Output of a DFT surrogate for known or invented materials (not first-principles results):

Calculations on interstitial V in ScVO4 [I41/amd] (in the growth that favours it most) with ML-r²SCAN with HSE06 band edges (remark: further charges may be stable) yield a ΔH_f (E_F = E_VBM + E_g/2) of -0.04 eV. Calculations on a Ni atom occupying a Si lattice site in Zn2SiO4 phase II with an ML model of the study of a defect (r²SCAN, against HSE06's band edges) (remark: further charges may be stable) yield a defect formation energy for a midgap Fermi level, minimized over the allowed atomic chemical potentials of 2.75 eV. With ML-r²SCAN with HSE06 band edges, we obtain for an In vacancy in In2SiS5 [P2_1, monoclinic] (Δμ at the growth limit of lowest defect ΔH_f) (remark: further charges may be stable) a ΔH_f (E_F = E_VBM + E_g/2) of 1.53 eV. Calculations on an I atom occupying a S lattice site in P2S7 [P2_1/c, monoclinic] (Δμ at the growth limit of lowest defect ΔH_f) with ML-r²SCAN+rVV10 with HSE06 band edges (remark: further charges may be stable) yield a ΔH_f (E_F = E_VBM + E_g/2) of 1.81 eV. Calculations on Zn vacancy in SrLa2ZnS5 [I4/mcm] (in the growth that favours it most) with ML-r²SCAN with HSE06 band edges (remark: further charges may be stable) yield a ΔH_f (E_F = E_VBM + E_g/2) of 0.62 eV. With an ML model of the study of a defect (r²SCAN, against HSE06's band edges, with one trapped carrier's self-interaction removed), we obtain for an Al atom occupying a Zn lattice site in ZnLaCsPo3 [Cmcm, orthorhombic] (remark: further charges may be stable) a defect formation energy for a midgap Fermi level, minimized over the allowed atomic chemical potentials of 0.22 eV. With ML-r²SCAN with HSE06 band edges, we obtain for antisite Ge on the N sublattice in SrGeN2 [Pna2_1, orthorhombic] (Δμ at the growth limit of lowest defect ΔH_f) (remark: further charges may be stable) a ΔH_f (E_F = E_VBM + E_g/2) of 3.54 eV. With an ML model of the study of a defect (r²SCAN, against HSE06's band edges), we obtain for a F interstitial defect in ZnGeN2 [P4_12_12, tetragonal] (remark: further charges may be stable) a defect formation energy for a midgap Fermi level, minimized over the allowed atomic chemical potentials of 3.20 eV.